A machine-learned model estimated all of the following values to approximate the stated functional; they are not calculations or measurements. Some random noise has been added.

With ML-estimated r2SCAN, the segregation energy per dopant atom for Al on the Si sublattice at the interface of Si(001) with an overlayer of Rh (fcc) (remark: an idealized interface) is -1.0 eV.
If you need the segregation energy (negative when the best interface site is more stable than a site inside the semiconductor) for one O atom in an interstitial position at the junction of Pt5Ga3 and Si(001) (remark: an idealized interface), ML-estimated r2SCAN gives about -0.8 eV.
The predicted interfacial segregation energy (energy at the preferred interface site, taking the semiconductor interior as zero) for an interstitial Ta atom at the junction of Mo3Ga and Si(111) (remark: an idealized interface), using ML-estimated r2SCAN, is -2.9 eV.
As for an interface between TiB2 and Si(111) containing Sn on the Si sublattice (remark: an idealized interface), the interface segregation energy (referenced to the dopant inside the semiconductor, negative if the best interface site attracts it) with ML-estimated r2SCAN comes out at about -0.76 eV.
If you need the best-site segregation energy for substitutional P at the plane of contact between NiAs2 (relaxed from COD 9012572) and Si(001) (remark: an idealized interface), ML-estimated r2SCAN gives -0.7 eV.
For an interface between amorphous Ti0.8Si0.2O2 and SiGe(001) containing the Cl_i defect (remark: an idealized interface; a learned potential made the glass), we find the ML-estimated r2SCAN segregation energy (energy change on moving the dopant from inside the semiconductor to its most stable interface site) to be about -2.2 eV.
For substitutional Al located at the Si(111)/HfGe boundary (remark: an idealized interface), the segregation energy (energy change on moving the dopant from inside the semiconductor to its most stable interface site) at the ML-estimated r2SCAN level of theory is -1.5 eV.
Note that the ML-estimated r2SCAN dopant segregation energy (positive if the dopant prefers the semiconductor interior to every interface site) for one Be atom in place of a host Ge atom in the interfacial region of Rh/Ge(001) (remark: an idealized interface) is -0.7 eV.
With ML-estimated r2SCAN, the interface segregation energy for an interface between PtSn (relaxed from COD 1539840) and Si(111) containing substitutional Sn on the Si site (remark: an idealized interface) is about -0.8 eV.
If ML-estimated r2SCAN is used for S at an interstitial site at the buried interface of Ir2Si-covered SiGe(110) (remark: an idealized interface), the resulting segregation energy (final minus initial energy as the dopant leaves the semiconductor interior for the best interface site) is -2.1 eV.
Checked the ML-estimated r2SCAN segregation energy (best interface site versus semiconductor bulk, negative values favour pile-up) for Sb at a site normally held by Si placed at the Mg-on-Si(110) interface (remark: an idealized interface) and got -0.9 eV.
The ML-estimated r2SCAN result for the bulk-to-interface transfer energy (dopant energy at the best interface site minus that in the semiconductor) of substitutional Se at the interface between Ir and Ge(001) (remark: an idealized interface) is -2.23 eV.
We consider interstitial C at the interface of Ge(111) with an overlayer of TaN (remark: an idealized interface), for which the ML-estimated r2SCAN segregation energy (negative when the best interface site is more stable than a site inside the semiconductor) is -1.9 eV.
In the case of substitutional Se at the junction of NbB (relaxed from COD 1511254) and Si(111) (remark: an idealized interface), the segregation energy (minimum dopant energy over interface sites minus its energy within the semiconductor) from ML-estimated r2SCAN is -2.3 eV.
The ML-estimated r2SCAN prediction for the dopant segregation energy (positive if the dopant prefers the semiconductor interior to every interface site) of an interface between Ag (fcc) and Ge(111) containing a single Sc interstitial (remark: an idealized interface) is -1.4 eV.
What does ML-estimated r2SCAN give for the energy of segregation (dopant at the optimal interface site minus dopant in the semiconductor) of an extra S atom between lattice sites located at the Si(111)/W (bcc) boundary (remark: an idealized interface)? -2.4 eV.
